Properties predicted by machine learning:

[ML-r2SCAN+U] La2NiO3(O2) [Cc]: hole effective mass = 3.7 m_e
[ML-r2SCAN meta-GGA] Rb3Au2Br [P4/mmm]: hole effective mass = 0.41 m_e